| Formula | Symmetry | Case | Functional | Site-exchange energy for two neighboring atoms [eV] |
|---|---|---|---|---|
| TiO2 | P63/mmc | Ti and O on each other's sites, charge: 0 | ML-r²SCAN+rVV10 | 8.42 |